ML estimates for materials that may not exist (not simulated directly):

hexagonal MoN<sub>2</sub> (space group P-6m2, no. 187), O incorporated on the N sublattice
functional: an ML model of the study of a defect (r2SCAN, against HSE06's band edges)
remark: further charges may be stable
E<sub>f</sub>(defect) at E<sub>F</sub> = (E<sub>V</sub> + E<sub>C</sub>)/2 for the most favorable chemical potentials: 2.31 eV

cubic Zr<sub>3</sub>Pt<sub>3</sub>Sb<sub>4</sub> (space group I-43d, no. 220), Al incorporated on the Pt sublattice
functional: an ML model of the study of a defect (r2SCAN, against HSE06's band edges)
remark: further charges may be stable
E<sub>f</sub>(defect) at E<sub>F</sub> = (E<sub>V</sub> + E<sub>C</sub>)/2 for the most favorable chemical potentials: 3.25 eV

orthorhombic BaV<sub>2</sub>O<sub>4</sub> (space group Pbcm, no. 57), Ba monovacancy, defect formation energy minimized over growth conditions
functional: ML-r2SCAN with HSE06 band edges
remark: further charges may be stable
defect formation energy E^f for a mid-gap Fermi level: 0.31 eV

MgZnO2 (space group I41/amd), Cu on Mg's site
functional: an ML model of the study of a defect (r2SCAN, against HSE06's band edges)
remark: further charges may be stable
E<sub>f</sub>(defect) at E<sub>F</sub> = (E<sub>V</sub> + E<sub>C</sub>)/2 for the most favorable chemical potentials: 0.57 eV

CaBeAlSiAs (space group P3m1), Mg on Be's site
functional: an ML model of the study of a defect (r2SCAN+rVV10, against HSE06's band edges)
remark: further charges may be stable
E<sub>f</sub>(defect) at E<sub>F</sub> = (E<sub>V</sub> + E<sub>C</sub>)/2 for the most favorable chemical potentials: 0.37 eV

monoclinic Ba<sub>3</sub>Ca<sub>2</sub>Ti<sub>2</sub>B<sub>7</sub>N<sub>11</sub> (space group C2/c, no. 15), H interstitial, defect formation energy minimized over growth conditions
functional: ML-r2SCAN with HSE06 band edges
remark: further charges may be stable
defect formation energy E^f for a mid-gap Fermi level: 0.74 eV

orthorhombic BiTaO<sub>4</sub> (space group Pnna, no. 52), Sn interstitial
functional: an ML model of the study of a defect (r2SCAN, against HSE06's band edges)
remark: further charges may be stable
E<sub>f</sub>(defect) at E<sub>F</sub> = (E<sub>V</sub> + E<sub>C</sub>)/2 for the most favorable chemical potentials: 1.44 eV

rhombohedral K<sub>3</sub>Bi<sub>3</sub>TiS<sub>8</sub> (space group R-3m, no. 166), K self-interstitial, defect formation energy minimized over growth conditions
functional: ML-r2SCAN+rVV10 with HSE06 band edges
remark: further charges may be stable
defect formation energy E^f for a mid-gap Fermi level: 1.44 eV

tetragonal Ca<sub>2</sub>Ge<sub>7</sub>O<sub>16</sub> (space group P-4b2, no. 117), S interstitial
functional: an ML model of the study of a defect (r2SCAN, against HSE06's band edges)
remark: further charges may be stable
E<sub>f</sub>(defect) at E<sub>F</sub> = (E<sub>V</sub> + E<sub>C</sub>)/2 for the most favorable chemical potentials: 2.23 eV

monoclinic BaLaGa<sub>3</sub>S<sub>7</sub> (space group P2<sub>1</sub>, no. 4), Cd incorporated on the Ba sublattice, defect formation energy minimized over growth conditions
functional: ML-r2SCAN with HSE06 band edges
remark: further charges may be stable
defect formation energy E^f for a mid-gap Fermi level: 0.92 eV

orthorhombic SrLaGa<sub>3</sub>O<sub>7</sub> (space group Cmm2, no. 35), Y interstitial
functional: an ML model of the study of a defect (r2SCAN, against HSE06's band edges)
remark: further charges may be stable
E<sub>f</sub>(defect) at E<sub>F</sub> = (E<sub>V</sub> + E<sub>C</sub>)/2 for the most favorable chemical potentials: 0.59 eV

monoclinic Sr<sub>2</sub>ZnS<sub>3</sub> (space group C2/c, no. 15), Zn self-interstitial
functional: an ML model of the study of a defect (r2SCAN, against HSE06's band edges)
remark: further charges may be stable
E<sub>f</sub>(defect) at E<sub>F</sub> = (E<sub>V</sub> + E<sub>C</sub>)/2 for the most favorable chemical potentials: 1.87 eV

rhombohedral ordered Hf<sub>0.75</sub>Zr<sub>0.25</sub>S<sub>2</sub> (space group R-3m, no. 166), Nb incorporated on the Hf sublattice, defect formation energy minimized over growth conditions
functional: ML-r2SCAN+rVV10 with HSE06 band edges
remark: further charges may be stable
defect formation energy E^f for a mid-gap Fermi level: 0.58 eV

tetragonal ordered CuIn<sub>0.5</sub>Al<sub>0.5</sub>Te<sub>2</sub> (space group I-4, no. 82), H interstitial, defect formation energy minimized over growth conditions
functional: ML-r2SCAN+rVV10 with HSE06 band edges
remark: further charges may be stable
defect formation energy E^f for a mid-gap Fermi level: 1.72 eV

tetragonal ThOSe (space group P4/nmm, no. 129), Nb incorporated on the Th sublattice, defect formation energy minimized over growth conditions
functional: ML-r2SCAN with HSE06 band edges
remark: further charges may be stable
defect formation energy E^f for a mid-gap Fermi level: 2.38 eV

SrCa2Sn3Te6 (space group P-3m1), interstitial Y
functional: an ML model of the study of a defect (r2SCAN, against HSE06's band edges)
remark: further charges may be stable
E<sub>f</sub>(defect) at E<sub>F</sub> = (E<sub>V</sub> + E<sub>C</sub>)/2 for the most favorable chemical potentials: 2.67 eV

monoclinic As<sub>2</sub>O<sub>3</sub> (space group P2<sub>1</sub>/c, no. 14), N incorporated on the O sublattice, defect formation energy minimized over growth conditions
functional: ML-r2SCAN+rVV10 with HSE06 band edges
remark: further charges may be stable
defect formation energy E^f for a mid-gap Fermi level: 2.22 eV

YTaO4 (space group C2/c), interstitial Ru
functional: an ML model of the study of a defect (r2SCAN, against HSE06's band edges)
remark: further charges may be stable
E<sub>f</sub>(defect) at E<sub>F</sub> = (E<sub>V</sub> + E<sub>C</sub>)/2 for the most favorable chemical potentials: 3.42 eV

CdZnO2 (space group Pna21), Cu on O's site, in the growth that favours it most
functional: ML-r2SCAN with HSE06 band edges
remark: further charges may be stable
defect formation energy E^f for a mid-gap Fermi level: 1.17 eV

orthorhombic SrNb<sub>2</sub>O<sub>4</sub> (space group Pbcm, no. 57), Zn incorporated on the Sr sublattice
functional: an ML model of the study of a defect (r2SCAN, against HSE06's band edges)
remark: further charges may be stable
E<sub>f</sub>(defect) at E<sub>F</sub> = (E<sub>V</sub> + E<sub>C</sub>)/2 for the most favorable chemical potentials: 1.32 eV

hexagonal ordered W<sub>0.875</sub>Mo<sub>0.125</sub>Se<sub>2</sub> (space group P-6m2, no. 187), Se-on-Mo antisite, defect formation energy minimized over growth conditions
functional: ML-r2SCAN+rVV10 with HSE06 band edges
remark: further charges may be stable
defect formation energy E^f for a mid-gap Fermi level: 3.00 eV

CoGeTe (space group Pbca), At on Te's site, in the growth that favours it most
functional: ML-r2SCAN with HSE06 band edges
remark: further charges may be stable
defect formation energy E^f for a mid-gap Fermi level: 1.62 eV

Sr2TiO4 (space group P21/c), Sr vacancy, in the growth that favours it most
functional: ML-r2SCAN with HSE06 band edges
remark: further charges may be stable
defect formation energy E^f for a mid-gap Fermi level: 0.62 eV

Ba2Sn (space group Pnma), Lu on Ba's site, in the growth that favours it most
functional: ML-r2SCAN with HSE06 band edges
remark: further charges may be stable
defect formation energy E^f for a mid-gap Fermi level: 0.30 eV

triclinic AgP<sub>15</sub> (space group P-1, no. 2), C incorporated on the P sublattice, defect formation energy minimized over growth conditions
functional: ML-r2SCAN+rVV10 with HSE06 band edges
remark: further charges may be stable
defect formation energy E^f for a mid-gap Fermi level: 1.96 eV

monoclinic K<sub>3</sub>AlTe<sub>3</sub> (space group P2<sub>1</sub>/c, no. 14), Te monovacancy, defect formation energy minimized over growth conditions
functional: ML-r2SCAN+rVV10 with HSE06 band edges
remark: further charges may be stable
defect formation energy E^f for a mid-gap Fermi level: 1.51 eV

BeS (space group F-43m), Be vacancy, in the growth that favours it most
functional: ML-r2SCAN with HSE06 band edges
remark: further charges may be stable
defect formation energy E^f for a mid-gap Fermi level: 1.50 eV

BiIn3S4 (space group Cc), Sn on Bi's site, in the growth that favours it most
functional: ML-r2SCAN+rVV10 with HSE06 band edges
remark: further charges may be stable
defect formation energy E^f for a mid-gap Fermi level: -0.20 eV

Sr2NiWO6 (space group I4/m), interstitial O, in the growth that favours it most
functional: ML-r2SCAN with HSE06 band edges
remark: further charges may be stable
defect formation energy E^f for a mid-gap Fermi level: 2.84 eV

CdZn2Se3 (space group Cc), F on Se's site
functional: an ML model of the study of a defect (r2SCAN+rVV10, against HSE06's band edges)
remark: further charges may be stable
E<sub>f</sub>(defect) at E<sub>F</sub> = (E<sub>V</sub> + E<sub>C</sub>)/2 for the most favorable chemical potentials: 1.01 eV

BiPS4 (space group Ibca), Sn on Bi's site, in the growth that favours it most
functional: ML-r2SCAN+rVV10 with HSE06 band edges
remark: further charges may be stable
defect formation energy E^f for a mid-gap Fermi level: 0.52 eV

Ba2SrO3 (space group Immm), La on Ba's site, in the growth that favours it most
functional: ML-r2SCAN with HSE06 band edges
remark: further charges may be stable
defect formation energy E^f for a mid-gap Fermi level: -1.80 eV